Estimates for ideal, clean interfaces

tetragonal Gd₂BiO₂(001)/cubic YbIn(111); ML-estimated r2SCAN+rVV10; W_sep 1.65 J/m²